Neural-network predictions for real and hypothetical materials (not calculations)

[ML-r2SCAN meta-GGA] tetragonal GeO₈WY₂ in No. 82: ionic permittivity = 12.3
[ML-r2SCAN meta-GGA] monoclinic MoS₃₃Ta₁₂ in No. 5: ionic permittivity = 4.7
[ML-r2SCAN meta-GGA] triclinic Mo₂O₇Zn in No. 1: ionic permittivity = 7.8
[ML-r2SCAN meta-GGA] rhombohedral Ca₃NaNbO₆ in No. 167: ionic permittivity = 16.9
[ML-r2SCAN meta-GGA] cubic Ag₄O₄SeTe in No. 198: ionic permittivity = 5.3
[ML-r2SCAN+U and HSE06] Y3Lu4CrO11 in P1: ionic permittivity = 10.6
[ML-r2SCAN and r2SCAN+rVV10] monoclinic BiSb₃Se₆ in No. 8: ionic permittivity = 80
[ML-r2SCAN+rVV10 and PBEsol+U] cubic Be₇HgO₂Po₄Te₂ in No. 198: ionic permittivity = 3.75
[ML-r2SCAN and HSE06] tetragonal Bi₂ILaO₄ in No. 123: ionic permittivity = 26.5
[ML-r2SCAN and r2SCAN+rVV10] monoclinic F₃₀MoV₉ in No. 14: ionic permittivity = 3.65
[ML-r2SCAN and PBEsol+U] orthorhombic Ag₂MnS₄Si in No. 31: ionic permittivity = 2.60
[ML-r2SCAN and HSE06] Ca2NbAuF8 in I4/mcm: ionic permittivity = 5.9